Machine-learning estimates, not calculations

Compound; Space group; Case; Theory; Remark; Result
monoclinic HfO2; P21/c; In on Hf's site next to interstitial O; estimated HSE06 hybrid DFT; -; binding energy ((In_{Hf}–O_{i})^3- from In_{Hf}^- + O_{i}^2-, energy cost of separating the pair) -0.25 eV
A-type lanthanum oxide; -; P_{La}-Mn_{i} associate; estimated HSE06 hybrid DFT; -; binding energy ((P_{La}–Mn_{i})^7+ from P_{La}^2+ + Mn_{i}^5+, energy cost of separating the pair) 0.12 eV
bixbyite scandium oxide; -; Sn_{Sc}-V_{O} associate; estimated HSE06 hybrid DFT; shallow levels aren't counted; (0/-) defect level above the top of the valence band 4.65 eV
monoclinic ZrO2; P21/c; Ta on Zr's site next to interstitial vanadium (V, which isn't a vacancy); ML-predicted HSE06 hybrid DFT; -; binding energy ((Ta_{Zr}–vanadium_{i})^2- from Ta_{Zr}^0 + vanadium_{i}^2-, energy cost of separating the pair) 0.58 eV
β-gallium oxide; -; Mo_{Ga}-H_{i} associate; ML-HSE06 hybrid DFT; -; binding energy (Fermi energy at mid-gap, energy cost of separating the pair) -0.32 eV
diamond cubic silicon; No. 227; Ag_{Si}-Li_{i} associate; estimated HSE06 hybrid DFT; -; binding energy (Fermi energy at the valence band edge, energy cost of separating the pair) 0.26 eV
alpha-quartz SiO2; P3221; Li on Si's site next to Sr on Si's site; surrogate HSE06 hybrid DFT; -; binding energy ((Li_{Si}–Sr_{Si})^3- from Li_{Si}^- + Sr_{Si}^2-, energy cost of separating the pair) 0.92 eV
zinc-blende GaSb; F-43m; Y on Ga's site next to a vacancy of Ga; ML-HSE06 hybrid DFT; shallow levels aren't counted; (2-/3-) defect level above the top of the valence band 0.44 eV